compound, space group, theory, birefringence
Na2CaZnCl4 (sodium calcium zinc chloride), No. 121, "ML-r2SCAN, of the electrons alone, at long wavelengths", 0.021
Ca2LaSbO6, No. 14, ML-r2SCAN, 0.033
ScVCo2Sb2, Pmn21, ML-r2SCAN, 0.059
Ti2Cd2FeSbO9, No. 2, "ML-HSE06, on the structure from r2SCAN+U, of the electrons alone, at long wavelengths", 0.119
PdCl4 (palladium chloride), No. 2, ML-r2SCAN+U+rVV10 and HSE06, 0.703
Mn2ZnWN4, I-42m, ML-r2SCAN, 0.104
Na5SiO4(OH), No. 12, ML-HSE06, 0.010
CdZnS2 (cadmium zinc sulfide), No. 122, "ML-r2SCANh, of the electrons alone, at long wavelengths", 0.011
FeMo3RuO12 (iron molybdenum ruthenium oxide), No. 167, ML-HSE06, 0.045
BaPa2Hg2O8 (barium protactinium mercury oxide), No. 166, "ML-PBEsol+U, on the structure from r2SCAN+rVV10, of the electrons alone, at long wavelengths", 0.082
CaZnO2 (calcium zinc oxide), No. 156, ML-r2SCAN, 0.033
CuMn2InS4 (copper manganese indium sulfide), No. 121, ML-r2SCAN, 0.026
Zn3ScN3 (zinc scandium nitride), No. 219, ML-HSE06, 0.011
CoAlO3 (cobalt aluminum oxide), No. 12, "ML-r2SCANh, of the electrons alone, at long wavelengths", 0.191
RaVTeO6, No. 163, ML-r2SCAN and HSE06, 0.234
GeNb2O5Se, No. 176, "ML-r2SCANh, of the electrons alone, at long wavelengths", 0.353
SrBe2N2 (strontium beryllium nitride), No. 140, ML-r2SCAN, 0.091
K2Si3SnTe6O3, P2, ML-HSE06, 0.461
C6H12N5NaO5, No. 2, ML-HSE06, 0.320
NH4Lu(CO3)(OH)2, No. 62, ML-HSE06, 0.052
Sr4Ga2O7 (strontium gallium oxide), No. 14, "ML-HSE06, of the electrons alone, at long wavelengths", 0.017
La3(TeO6)(BO3), No. 173, ML-HSE06, 0.015
Ca2PmTaO6 (calcium promethium tantalum oxide), No. 14, ML-r2SCAN, 0.030
PH32C25SIN6, P-1, ML-HSE06, 0.188